| Formula | Space group | Functional | Magnitude of the spin polarisation P at the Fermi energy [%] |
|---|---|---|---|
| Nb-Mn-Al compound NbMn₃Al₄ | I4/mmm, no. 139 | ML-r2SCAN meta-GGA | 3.3 |